Surrogate-model predictions

Formula, Space group, System, Functional, Result
α-Al2O3, -, lithium–nitrogen defect pair (Li_Al–N_O), estimated HSE06, binding energy (positive if they attract) (Li_Al(+1) + N_O(+3) → Li_Al–N_O(+4)) 3.84 eV
zinc-blende SiGe, -, "boron–yttrium defect pair (B_Ge–Y_Si), atomically ordered alloy", ML-HSE06, binding energy (positive if they attract) (between neutral defects) 0.91 eV
cubic Y2O3, Ia-3, Al on Y's site next to Sn on Y's site, ML-estimated HSE06, binding energy (positive if they attract) (between neutral defects) 0.38 eV
2H-WSe2, P63/mmc, calcium–sodium defect pair (Ca_W–Na_i), estimated HSE06, binding energy (positive if they attract) (between neutral defects) 1.75 eV
α-quartz SiO2, -, calcium–nitrogen defect pair (Ca_Si–N_O), surrogate HSE06, binding energy (positive if they attract) (Ca_Si(-2) + N_O(0) → Ca_Si–N_O(-2)) 0 eV
monoclinic ZrO2, -, iodine–chlorine defect pair (I_O–Cl_i), ML-predicted HSE06, binding energy (positive if they attract) (I_O(-1) + Cl_i(-1) → I_O–Cl_i(-2)) 0.52 eV
zinc-blende GaAs, F-43m, yttrium–oxygen defect pair (Y_Ga–O_i), ML-predicted HSE06, binding energy (positive if they attract) (Fermi level at the conduction band's bottom) 0.32 eV
4H-SiC, P63mc, bromine–iron defect pair (Br_Si–Fe_i), ML-HSE06, binding energy (positive if they attract) (Fermi level at mid-gap) 0.41 eV
β-Si3N4, -, iodine–tellurium defect pair (I_N–Te_N), ML-HSE06, binding energy (positive if they attract) (I_N(-2) + Te_N(-1) → I_N–Te_N(-3)) -0.06 eV
w-AlN, -, strontium–nickel defect pair (Sr_Al–Ni_i), ML-HSE06, binding energy (positive if they attract) (Sr_Al(-1) + Ni_i(+2) → Sr_Al–Ni_i(+1)) 1.76 eV
zinc-blende InP, F-43m, chlorine–scandium defect pair (Cl_P–Sc_In), surrogate HSE06, binding energy (positive if they attract) (Cl_P(+1) + Sc_In(0) → Cl_P–Sc_In(+1)) 0.25 eV
B1 MgO, -, chlorine–carbon defect pair (Cl_O–C_i), ML-estimated HSE06, binding energy (positive if they attract) (Cl_O(+1) + C_i(-1) → Cl_O–C_i(0)) 0.63 eV
monoclinic HfO2, P21/c, yttrium–nitrogen defect pair (Y_Hf–N_i), ML-estimated HSE06, binding energy (positive if they attract) (Fermi level at the conduction band's bottom) -0.35 eV
wurtzite BeO, P63mc, B on Be's site next to Mo on Be's site, ML-predicted HSE06, binding energy (positive if they attract) (B_Be(-1) + Mo_Be(0) → B_Be–Mo_Be(-1)) 1.79 eV
bixbyite In2O3, Ia-3, titanium–chlorine defect pair (Ti_In–Cl_i), estimated HSE06, binding energy (positive if they attract) (Ti_In(+1) + Cl_i(+1) → Ti_In–Cl_i(+2)) -0.06 eV
HfZrO4 (hafnium zirconium oxide), Pc, "potassium–nitrogen defect pair (K_Hf–N_O), atomically ordered alloy", ML-predicted HSE06, binding energy (positive if they attract) (Fermi level at mid-gap) -0.48 eV
rutile GeO2, P42/mnm, carbon–gallium defect pair (C_Ge–Ga_Ge), estimated HSE06, binding energy (positive if they attract) (Fermi level at the conduction band's bottom) 0.21 eV
beta-Ga2O3, C2/m, titanium–gallium defect pair (Ti_Ga–Ga_i), estimated HSE06, binding energy (positive if they attract) (Ti_Ga(0) + Ga_i(+3) → Ti_Ga–Ga_i(+3)) 0.41 eV
2H-WS2, P63/mmc, P on W's site next to a vacancy of W, surrogate HSE06, binding energy (positive if they attract) (P_W(0) + v_W(0) → P_W–v_W(0)) 0.56 eV
HfSiO4, I41/amd, molybdenum–silicon defect pair (Mo_Si–Si_Hf), estimated HSE06, binding energy (positive if they attract) (Mo_Si(0) + Si_Hf(-2) → Mo_Si–Si_Hf(-2)) 1.44 eV
hexagonal BN, -, boron–chlorine defect pair (B_N–Cl_N), ML-HSE06, binding energy (positive if they attract) (B_N(-2) + Cl_N(0) → B_N–Cl_N(-2)) 1.29 eV
fluorite CaF2, -, hafnium–zinc defect pair (Hf_Ca–Zn_Ca), ML-HSE06, binding energy (positive if they attract) (Hf_Ca(0) + Zn_Ca(-2) → Hf_Ca–Zn_Ca(-2)) 0.67 eV
ZrSiO4, I41/amd, magnesium–manganese defect pair (Mg_Zr–Mn_i), ML-predicted HSE06, binding energy (positive if they attract) (Mg_Zr(-2) + Mn_i(+3) → Mg_Zr–Mn_i(+1)) 3.43 eV
alpha-GaN, -, tin–nickel defect pair (Sn_Ga–Ni_i), ML-HSE06, binding energy (positive if they attract) (Sn_Ga(+1) + Ni_i(+2) → Sn_Ga–Ni_i(+3)) -1.28 eV
anatase TiO2, -, silver–chlorine defect pair (Ag_Ti–Cl_O), surrogate HSE06, binding energy (positive if they attract) (Fermi level at the conduction band's bottom) 0.98 eV
hexagonal La2O3, -, chlorine–fluorine defect pair (Cl_O–F_O), ML-estimated HSE06, binding energy (positive if they attract) (Cl_O(0) + F_O(0) → Cl_O–F_O(0)) 0.35 eV
InGaZnO4 (indium gallium zinc oxide), P2/m, "magnesium–strontium defect pair (Mg_In–Sr_Zn), atomically ordered alloy", ML-predicted HSE06, binding energy (positive if they attract) (Mg_In(0) + Sr_Zn(0) → Mg_In–Sr_Zn(0)) 0.3 eV
C, Fd-3m, substitutional gallium paired with substitutional vanadium, estimated HSE06, binding energy (positive if they attract) (Fermi level at the valence band's top) 1.92 eV
C-type Sc2O3, -, fluorine–titanium defect pair (F_O–Ti_Sc), ML-estimated HSE06, binding energy (positive if they attract) (F_O(+1) + Ti_Sc(0) → F_O–Ti_Sc(+1)) 0.14 eV
zinc-blende GaP, F-43m, N on P's site next to interstitial Be, ML-HSE06, binding energy (positive if they attract) (Fermi level at mid-gap) 0.49 eV
Si2N2O, Cmc21, lithium–lithium defect pair (Li_i–Li_i), surrogate HSE06, binding energy (positive if they attract) (Li_i(-1) + Li_i(-1) → Li_i–Li_i(-2)) -0.19 eV
2H-MoS2, P63/mmc, chlorine–tungsten defect pair (Cl_S–W_Mo), surrogate HSE06, binding energy (positive if they attract) (Fermi level at mid-gap) -0.01 eV